A fitted model's guesses for possibly hypothetical materials.

When P63/mmc RhTe(10-10) on Cmce LaOS(201) is calculated with ML-r2SCAN+rVV10 with HSE06 band edges (remark: this method failed a lab check), the ΦBn is 1.90 eV.

When 1L-MoSSe (Se side down) in contact with Pb (100) is calculated with ML-r2SCAN+rVV10, the energy per unit area to separate the interface into unrelaxed slabs is 0.38 J/m².

We ran ML-r²SCAN on Cr₆₇Ba₁₇B₁₆ metallic glass (remark: a learned potential made the glass) and found that its per-atom formation energy is 0.34 eV atom⁻¹.

When the PbSnO₃/Sr₀.₅Pb₀.₅ZrO₃ heterojunction, coherently strained to (001)-oriented SrTiO₃ is calculated with an ML model of a dielectric-dependent hybrid + SOC (remark: this method failed a lab check), the valence band lineup (PbSnO₃ measured from Sr₀.₅Pb₀.₅ZrO₃) is -0.44 eV.